| Compound | Space group | Theory | Remark | ω_max(Γ) [1/cm] |
|---|---|---|---|---|
| K2SeBr6 | P21/c | ML-r2SCAN+rVV10 | without LO-TO splitting | 212 |
| TiCdFe3Pb3O12 | Cm | ML-DFT-r2SCAN | without LO-TO splitting | 679 |
| Pb2MoO5 | P-42m | ML-DFT-r2SCAN | without LO-TO splitting | 891 |
| BaFeF5 | P21/c | ML-r2SCAN+U | without LO-TO splitting | 577 |
| Ta2TlP | P63/mmc | ML-DFT-r2SCAN | without LO-TO splitting | 412 |
| BaYAgSe3 | P21/m | ML-r2SCAN+rVV10 | without LO-TO splitting | 198 |
| Sr2SF2 | P-3m1 | ML-r2SCAN+rVV10 | without LO-TO splitting | 303 |
| NaAu(IO3)4 | P1 | ML-DFT-HSE06 | without LO-TO splitting | 885 |
| HfMnCoAl | F-43m | ML-DFT-r2SCAN | without LO-TO splitting | 298 |
| NaLi7Sb24O48 | C2221 | ML-r2SCANh | without LO-TO splitting | 814 |
| HfTl3Hg2F11 | R3m | ML-DFT-r2SCAN | without LO-TO splitting | 538 |
| Sc4N2S3 | P-1 | ML-DFT-r2SCAN | without LO-TO splitting | 686 |
| aluminate sodalite Ca4Al6O12Te | - | ML-DFT-r2SCAN | without LO-TO splitting | 918 |
| BaSO4 | I41/a | ML-DFT-r2SCAN | without LO-TO splitting | 1133 |
| V2Ag3BiF12 | P21/c | ML-r2SCAN+U | without LO-TO splitting | 571 |
| LaNaTeS | R-3m | ML-r2SCAN+rVV10 | without LO-TO splitting | 240 |
| KVWO6 | Pnma | ML-DFT-r2SCAN | without LO-TO splitting | 1035 |
| CuCrS2 | P-4m2 | ML-r2SCAN+rVV10 | without LO-TO splitting | 390 |
| CaAl2O4 | P21 | ML-r2SCAN0 | without LO-TO splitting | 943 |
| La2AlFeAs2O11 | Pnma | ML-r2SCAN+U | without LO-TO splitting | 870 |
| BaLaCoRuO6 | R3 | ML-r2SCAN+U+rVV10 | without LO-TO splitting | 706 |
| Ba2La2O5 | P21/c | ML-DFT-r2SCAN | without LO-TO splitting | 533 |
| AuGaZrO4 | P-1 | ML-DFT-r2SCAN | without LO-TO splitting | 742 |
| CuGaTeS | Cc | ML-DFT-r2SCAN | without LO-TO splitting | 320 |
| Sr2Cu2PbO2S2 | I4/mmm | ML-DFT-r2SCAN | without LO-TO splitting | 468 |
| SrLa3Te4 | Cmmm | ML-DFT-r2SCAN | without LO-TO splitting | 153 |
| Pr2NdNb9O27 | C2/m | ML-DFT-r2SCAN | without LO-TO splitting | 921 |
| BaMg6VO8 | C2/c | ML-r2SCAN+U | without LO-TO splitting | 666 |
| CsZnBe3F9 | P-6c2 | ML-DFT-r2SCAN | without LO-TO splitting | 956 |
| Na6BeO4 | P63mc | ML-PBEsol+U | without LO-TO splitting | 694 |
| beta-ZnB4O7 | - | ML-DFT-r2SCAN | without LO-TO splitting | 1215 |
| OsTe2Cl12 | P-3 | ML-r2SCAN+rVV10 | without LO-TO splitting | 351 |